Estimated by a model fitted to DFT

P2₁/c Pd₇Se₂(100) on top of Pm3̄m ScRh₃(111) by ML-predicted r²SCAN+rVV10 → work of separation (WoS) 3.16 J/m²
Im3̄m Cr(100) on top of Pbcm CaNb₂O₄(010) by ML-predicted r²SCAN+rVV10 (remark: this method failed a lab check: work of separation) → work of separation (WoS) 0.54 J/m²
Imma BaAg2(011) on P3121 GeO2(10-10) by ML-predicted r²SCAN+rVV10 (remark: this method failed a lab check: work of separation) → work of separation (WoS) 2.5 J/m²
Pb(111) on CaWO4(112) (scheelite structure) by ML-predicted r²SCAN+rVV10 (remark: this method failed a lab check: a work of adhesion's change between two substrates) → interfacial cleavage energy 0.4 J/m²
P6/mmm YSi2(10-10) on I-42m Cu2CdSnTe4(001) by ML-predicted r²SCAN+rVV10 (remark: this method failed a lab check: work of separation) → work of separation (WoS) 0.86 J/m²
Ba(110)/FeB-type HfSi(210) stack by ML-predicted r²SCAN+rVV10 (remark: this method has passed no lab check, and failed one on pairs that react) → interfacial cleavage energy 1.54 J/m²
Fm3̄m CoSi₂(111) on top of Pm3̄n Nb₃Au(111) by ML-predicted r²SCAN+rVV10 → work of separation (WoS) 4.15 J/m²